Within ML-r2SCAN+U, Mo<sub>5</sub>VSc<sub>2</sub>Sr<sub>8</sub>K<sub>2</sub>O<sub>28</sub> [P-1, no. 2] is found to have an average electron effective mass of 1.15 m_e. Within ML-r2SCAN+U, VBr2·2H2O [C2/m] (remark: without LO-TO splitting) is found to have a maximum zone-center phonon frequency (no LO-TO splitting) of 3594 cm^-1. monoclinic SrAl<sub>4</sub>O<sub>7</sub>(110) on top of InSe(0001) [P6<sub>3</sub>/mmc] was studied in ML-r2SCAN+rVV10 with HSE06 band edges, where its valence band discontinuity ΔE<sub>v</sub> (positive if higher in SrAl<sub>4</sub>O<sub>7</sub>) equals -0.92 eV. Within ML-r2SCAN+rVV10, the Re(10-10)/1L-BiOI contact is found to have a work of adhesion W<sub>adh</sub> for rigid separation of 0.81 J m-2. Within ML-GGA-PBEsol, InGaTi<sub>2</sub> [I4/mmm, no. 139] is found to have an incompressibility of 118 GPa. Magnesium replacing cadmium in ZnCdNi<sub>2</sub>Te<sub>4</sub> [I-42m, no. 121] was studied in ML-r2SCAN with HSE06 band edges (remark: further charges may be stable), where its transition level ε(0/-1) measured from the VBM equals 1.23 eV. amorphous WO<sub>3</sub>-GeO<sub>2</sub>-Al<sub>2</sub>O<sub>3</sub>-SiO<sub>2</sub> (molar ratio 37.3:33.9:13:15.8) was studied in ML-r2SCAN+rVV10 (remark: a learned potential made the glass), where its energy of formation from the elements equals -2.32 eV/atom. the Nb(110)/1L-arsenene contact was studied in ML-r2SCAN+rVV10, where its work of adhesion W<sub>adh</sub> for rigid separation equals 2.81 J m-2. the Ba(110)/TiO2-terminated SrTiO<sub>3</sub>(001) interface was studied in ML-r2SCAN+rVV10 with HSE06 band edges, where its electron barrier height equals -0.17 eV. a (11-1)-oriented Bi<sub>7</sub>Pd<sub>4</sub>La<sub>3</sub> surface [C2/m, no. 12] was studied in ML-r2SCAN+rVV10, where its work function φ equals 3.97 eV. a (11-20)-oriented Ga<sub>3</sub>Na<sub>2</sub>Li<sub>3</sub>K<sub>4</sub>F<sub>18</sub> surface [R-3m, no. 166] was studied in ML-r2SCAN meta-GGA, where its ionization energy equals 8.39 eV. AsTeS<sub>2</sub> [P1, no. 1] was studied in ML-r2SCAN meta-GGA, where its electronic contribution to the dielectric constant from r2SCAN equals 6.72. a (001)-oriented Hf<sub>2</sub>BaO<sub>5</sub> surface [Pnma, no. 62] was studied in ML-r2SCAN meta-GGA, where its ionization energy equals 5.78 eV. Within ML-HSE06 hybrid DFT, KZn2(SeO4)2(OH)2 [P2/c, No. 13] is found to have an optical dielectric constant of 2.77. Al<sub>4</sub>Rb<sub>4</sub>Si<sub>7</sub>P<sub>12</sub>Se<sub>4</sub> [P1, no. 1] was studied in ML-HSE06 hybrid DFT, where its formation enthalpy equals -0.60 eV/atom. Within ML-r2SCAN meta-GGA, the (021) surface of Zn2CdS3 [Cmc21] is found to have an E<sub>surf</sub> of 0.48 J m-2. Within ML-r2SCAN with HSE06 band edges, oxygen replacing fluorine in Zn<sub>2</sub>K<sub>3</sub>F<sub>7</sub> [I4/mmm, no. 139] (in the growth limit that most favours this defect) (remark: further charges may be stable) is found to have a defect formation enthalpy with the Fermi energy at midgap of 1.46 eV. Silicon replacing zinc in ZnCd<sub>2</sub>Se<sub>2</sub>S [Cmc2<sub>1</sub>, no. 36] was studied in ML-r2SCAN+rVV10 with HSE06 band edges (remark: further charges may be stable), where its transition level ε(+1/0) measured from the VBM equals 1.79 eV. Within ML-r2SCAN meta-GGA, Sr2GaMoO5N [Cc] is found to have an average electron effective mass of 3.1 m_e. Sn<sub>2</sub>Mn<sub>3</sub>Li<sub>3</sub>O<sub>10</sub> [P-1, no. 2] was studied in ML-r2SCAN+U, where its modulus of rigidity equals 58 GPa. Within ML-HSE06 + spin-orbit coupling, the In<sub>0.625</sub>Ga<sub>0.375</sub>As<sub>0.9375</sub>P<sub>0.0625</sub>–GaSb heterointerface, coherently strained to (001)-oriented Al<sub>0.1875</sub>Ga<sub>0.8125</sub>Sb (remark: this method failed a lab check) is found to have a conduction band discontinuity ΔE<sub>c</sub> (positive if higher in GaSb) of 0.83 eV. Within ML-r2SCAN+rVV10 with HSE06 band edges, the Ru(10-10)/1L-α-In<sub>2</sub>Se<sub>3</sub> (octahedral In down) contact (remark: this method failed a lab check) is found to have an electron barrier height of -0.04 eV. Ag<sub>3</sub>PO<sub>4</sub> [P-43n, no. 218] was studied in ML-r2SCAN meta-GGA, where its electronic contribution to the dielectric constant from r2SCAN equals 4.14. the Pd(111)/1L-SnS<sub>2</sub> contact was studied in ML-r2SCAN+rVV10, where its work of adhesion W<sub>adh</sub> for rigid separation equals 1.82 J m-2.